Machine-learning estimates, not calculations

We ran estimated HSE06 on the Ti_La-C_i complex in hexagonal La2O3 and found that its neutral-state association energy is 1.5 eV.
When Si on the Ca sublattice adjacent to a single Ge atom replacing Ca in fluorite CaF2 is calculated with estimated HSE06 (remark: shallow levels aren't counted), the location of ε(+2/0) above the valence band edge is 6.12 eV.
We ran ML-estimated r2SCAN on N migration by the interstitial mechanism in ZnO (P63mc) (wurtzite, charge 0) and found that its energy barrier for diffusion (excluding formation) is 1.29 eV.
We ran estimated r2SCAN on antimony hopping via vacancies in W (Im-3m) (bcc, on W's site, paired with a vacancy of W) and found that its kinetic barrier to long-range diffusion is 2.28 eV.
When a complex of oxygen on the nitrogen site and tungsten in place of one silicon atom in Si2N2O (Cmc21) is calculated with surrogate HSE06, the reaction energy gain for O_N(-1) + W_Si(-2) → O_N–W_Si(-3) is 1 eV.
When Mo occupying one Be site as a nearest neighbour of substitutional F on the O site in wurtzite BeO is calculated with surrogate HSE06, the Fermi-level-dependent binding energy at the conduction band's bottom is 1.12 eV.
We ran ML-predicted HSE06 on a nearest-neighbor pair of B on the Si site and As at a Si site in diamond cubic Si and found that its binding energy for E_F pinned at the valence band's top is 0.37 eV.
We ran surrogate HSE06 on the Ti_Zn-V_Te pair in ZnTe (F-43m) and found that its binding energy of the neutral pair is 0.5 eV.